Estimates, from a fitted model

# ML-estimated dielectric constant; ML-estimated bulk modulus [GPa]
La₂Mn₁₀CoAs₆O₃₀ | 11.2 110
Te3MoO8 | 29.0 46
Eu₆Mn₄Sb₂Pt₃O₂₂ | 16.9 160
K0.99Cr0.01HO2 | 6.0 25
P₂S₅ | 6.1 10
Bi₂MnNiO₆ | 30.3 120
Ta₂PbS₆ | 49.3 49
Sc2TiSe5 | 30.8 58